In place of calculations or measurements, all entries below give a machine-learned model's estimate of what the named method would yield. Some random noise has been added.

ML-predicted r²SCAN predicts the relaxed separation work for a film of Pt(001) on rutile-type RuO₂(110) with 3.1 boron atoms per square nanometre at the interface (remark: not checked against measurements) to be 1.39 J m-2.
Note on an interface holding 3.8 oxygen atoms per square nanometre between CuAu(101) and anti-CdI2-type Nb₂C(011̄1) (remark: this method has passed no lab check, and failed one on pairs that react): relaxed work of separation (impurity left on the energetically preferred surface) with ML-predicted r²SCAN+rVV10 is 1.5 J m-2.
Based on ML-predicted HSE06, the binding energy (positive if they attract) (between neutral defects) for a complex of Pt on a lattice site and an interstitial Zr atom in diamond-cubic germanium is estimated at 1.9 eV.
Estimated binding energy (positive if they attract) (between neutral defects) for Ta on Si's site next to interstitial Cr in 3C-SiC (F-43m) (ML-predicted HSE06): 1.3 eV.
Our ML-predicted HSE06 estimate of the capture energy (drop in energy on adding one neutral interstitial to the neutral cluster) for a single Ga3V defect in diamond-cubic Ge (Fd-3m, No. 227) after capturing an interstitial aluminum atom is 4.2 eV.
The binding energy (positive if they attract) (between neutral defects) for V_O-O_i in bromellite (BeO), according to ML-predicted HSE06, is 10.6 eV.
The ML-predicted HSE06 functional places the trapping energy (energy released when the neutral cluster binds one more neutral interstitial) for a single zinc interstitial held at a vacancy whose nearest neighbours include four Se in α-germanium at 1.6 eV.
The table lists the ML-predicted r²SCAN segregation energy (negative when the best interface site is more stable than a site inside the semiconductor) for VGe₂ (CrSi2 type) on Ge(110) with carbon occupying one Ge site at the interface (remark: an idealized interface) as -0.9 eV.
